These calculated values have been blurred a little, so none is exact.

The table lists the approximate PBE0 trap level Et − Ev (1+/0) for the boron–vacancy complex (B_Si–V_O) in HfSiO4 (#141) as about 5.23 eV.
The predicted trap level Et − Ev (1+/1-) for Li on Al's site next to Y on Al's site in wurtzite AlN (P63mc) (remark: the host may rearrange around Li_Al–Y_Al(+1)), using approximate PBE0, is about 1.22 eV.
Density functional theory with approximate DFT-HSE06 puts the trap level Et − Ev (1-/2-) for Hf on Al's site next to a vacancy of Al in wurtzite AlN (P63mc) at 2.19 eV.
Turning to the lanthanum–yttrium complex (La_Ca–Y_Ca) in alpha-CaF2 (remark: the host may rearrange around La_Ca–Y_Ca(0)), the approximate PBE0 trap level Et − Ev (1+/0) amounts to 8.2 eV.
With approximate DFT-HSE06, the trap level Et − Ev (1+/0) for Cu on Zn's site next to S on O's site in wurtzite ZnO (P63mc) (remark: Cu_Zn–S_O can rearrange into a lower defect) is about 0.93 eV.
With the approximate PBE0 functional, the trap level Et − Ev (4+/2+) for the nitrogen–vacancy complex (N_O–V_Y) in C-type Y2O3 works out to about 0.8 eV.
In the case of the copper–lithium complex (Cu_Zn–Li_i) in wurtzite ZnO (#186), the trap level Et − Ev (1+/0) from approximate DFT-r2SCAN is 0.8 eV.
For the strontium–zirconium complex (Sr_La–Zr_La) in hexagonal La2O3 (#164) (remark: the host may rearrange around Sr_La–Zr_La(-1)), approximate DFT-r2SCAN gives the trap level Et − Ev (1-/2-) as about 3.8 eV.
System: Al on Ti's site next to Nb on Ti's site in anatase TiO2 (I41/amd) (remark: the host may rearrange around Al_Ti–Nb_Ti(+2)); functional: approximate DFT-r2SCAN; trap level Et − Ev (2+/1+): -0.20 eV.
The value we adopt for the approximate DFT-HSE06 trap level Et − Ev (0/1-) of O on N's site next to Sc on Al's site in wurtzite AlN (P63mc) is 5.68 eV.
Using approximate DFT-HSE06, we find that the trap level Et − Ev (1+/1-) for the aluminum–gallium complex (Al_Sn–Ga_Sn) in rutile SnO2 (remark: the host may rearrange around Al_Sn–Ga_Sn(+1); a lower state of Al_Sn–Ga_Sn(+1) may be missing) is about 1.04 eV.
The trap level Et − Ev (6+/5+) obtained with approximate PBE0 for the nitrogen–phosphorus complex (N_O–P_Si) in zircon-type ZrSiO4 (remark: N_O–P_Si(+6) may not be converged; N_O–P_Si(+5) may not be converged; the host may rearrange around N_O–P_Si(+5)) is 0.80 eV.
